Surrogate-model predictions

| crystal | theory | remark | interfacial work of separation [J/m²] |
|---|---|---|---|
| Li(111) [Im-3m] grown on Na(100) [Im-3m] | ML-estimated r2SCAN+rVV10 | - | 0.6 |
| Co(100) [Fm-3m] grown on ScRh3(110) [Pm-3m] | ML-estimated r2SCAN+rVV10 | - | 3.8 |
| Im-3m V(100) on Pmmn RuB2(001) | ML-estimated r2SCAN+rVV10 | - | 5.5 |
| Ag(111)/NbN(001) | ML-estimated r2SCAN+rVV10 | this method has passed no lab check, and failed one on pairs that react | 1.6 |
| Sr3SnO(100) [Pm-3m] grown on CaMg2As2(0001) [P-3m1] | ML-estimated r2SCAN+rVV10 | this method failed a lab check: work of separation | 1.1 |
| MgCu2(110) [Fd-3m] grown on Cr2AlC(10-10) [P63/mmc] | ML-estimated r2SCAN+rVV10 | - | 2.5 |
| CsCuO(110) [Cmcm] grown on HgCdTe2(100) [P-4m2] [zincblende (110)] | ML-estimated r2SCAN+rVV10 | - | 0.3 |
| La(0001) [P63/mmc] grown on Zr5Si3(10-11) [P63/mcm] | ML-estimated r2SCAN+rVV10 | - | 2.6 |
| NbAs(001) [I41md] grown on Ho(10-10) [P63/mmc] | ML-estimated r2SCAN+rVV10 | - | 3.5 |
| Pm-3n Cr3Si(110) on Fd-3m SrPd2(110) | ML-estimated r2SCAN+rVV10 | - | 3.4 |
| Ni5Ge3(100) [C2] grown on InSb(100) [F-43m] | ML-estimated r2SCAN+rVV10 | this method failed a lab check: work of separation | 2.2 |
| IrGe(011) [Pnma] grown on BaGeO3(001) [P212121] | ML-estimated r2SCAN+rVV10 | this method failed a lab check: work of separation | 1.1 |
| Cu2SiS3(010) [Cc] grown on NaInSe2(10-11) [R-3m] | ML-estimated r2SCAN+rVV10 | - | 0.3 |
| BaHI(001) [P4/nmm] grown on SrMoO4(001) [I41/a] | ML-estimated r2SCAN+rVV10 | - | 0.2 |
| Fm-3m VN(100) on Pm-3m Mg3NF3(100) | ML-estimated r2SCAN+rVV10 | this method failed a lab check: work of separation | 2.4 |
| KZnF3(100) [Pm-3m] grown on SiGe(110) [F-43m] | ML-estimated r2SCAN+rVV10 | - | 0.9 |
| RhSi(110) [P213] grown on Pt2Si(100) [I4/mmm] | ML-estimated r2SCAN+rVV10 | - | 2.9 |
| Im-3m V(110) on I4/mmm Na2HgO2(110) | ML-estimated r2SCAN+rVV10 | this method failed a lab check: work of separation | 4.5 |
| NdPt2(110) [Fd-3m] grown on Ge(110) [Fd-3m] | ML-estimated r2SCAN+rVV10 | this method failed a lab check: work of separation | 2.7 |
| R-3c LaCuO3(01-12) on Pm-3n Nb3Au(100) | ML-estimated r2SCAN+rVV10 | - | 7.5 |
| I-43d Cu15Si4(100) on I41/amd Mo2N(001) | ML-estimated r2SCAN+rVV10 | - | 3.1 |
| RbDyS2(10-14) [R-3m] grown on AgInSe2(110) [I-42d] | ML-estimated r2SCAN+rVV10 | - | 0.6 |
| NdSe2(10-2) [P21/c] grown on RbNdSe2(10-14) [R-3m] | ML-estimated r2SCAN+rVV10 | - | 0.7 |
| Mo3Al2C(110) [P4132] grown on LiZnP(110) [F-43m] | ML-estimated r2SCAN+rVV10 | this method failed a lab check: work of separation | 2 |
| Sb2Se3(101) [Pnma] grown on SrTiO3(110) [Pm-3m] | ML-estimated r2SCAN+rVV10 | - | 0.5 |
| Ru(0001) [P63/mmc] grown on Nb3Au(110) [Pm-3n] | ML-estimated r2SCAN+rVV10 | - | 5.4 |
| TmAu(110) [Pm-3m] grown on ZrTe(10-10) [P-6m2] | ML-estimated r2SCAN+rVV10 | - | 1.4 |
| R-3m PtTe(0001) on Fd-3m YNi2(100) | ML-estimated r2SCAN+rVV10 | - | 2 |
| AgMg(110)/LiCl(110) | ML-estimated r2SCAN+rVV10 | this method failed a lab check: a work of adhesion's change between two substrates | 0.4 |
| Ni3Sn4(001) [C2/m] grown on ZrTe(10-10) [P-6m2] | ML-estimated r2SCAN+rVV10 | - | 0.9 |
| Ni3S2(10-11) [R32] grown on LaRh2(111) [Fd-3m] | ML-estimated r2SCAN+rVV10 | - | 2.3 |
| P-31c Ti3O(0001) on Fm-3m PbSe(111) | ML-estimated r2SCAN+rVV10 | this method failed a lab check: work of separation | 2.8 |